| formula | space group | case | theory | remark | result |
|---|---|---|---|---|---|
| Ge1 S4 Sc2 | Fd-3m, #227 | - | ML-r2SCAN | - | E_form -1.55 eV per atom |
| YNbO4 (yttrium niobate) | C2/c, #15 | (010) face | ML-r2SCAN | - | ionization energy 7.79 eV |
| Ba3 O6 Tb2 | P4_2/mnm, #136 | - | ML-r2SCAN | - | shear modulus G 35.1 GPa |
| Al4 As3 Sb1 | P-43m, #215 | F(i) defect, growth conditions giving the lowest defect formation energy | ML-r2SCAN+rVV10 with HSE06 band edges | further charges may be stable | formation energy ΔEf with the Fermi level at the center of the bandgap 1.76 eV |